According to ML-r2SCAN, C dissolved in Rh at 750 K has a free energy of grain boundary segregation of -0.7 eV.
According to ML-r²SCAN+rVV10, GeO (Pnma) has an average linear thermal expansion coefficient at room temperature of 14 ppm/K.